Machine-learning estimates, not calculations

With ML-predicted HSE06, we obtain for a nearest-neighbor pair of Zn in place of one Al atom and La replacing an Al atom in wurtzite AlN a neutral-state association energy of 0.5 eV.
With estimated HSE06, we obtain for Lu on Hf's site next to interstitial C in m-HfO2 (remark: shallow levels aren't counted) a +3/0 thermodynamic level (from VBM) of 3.07 eV.